monoclinic Mo3ZrRb2O12(100) slab (space group C2/c) | ML-r2SCAN | surface energy σ: 0.3 J/m2
tetragonal PdBiAgMn2F10 (space group I4mm) | ML-HSE06 | ε_∞: 2.8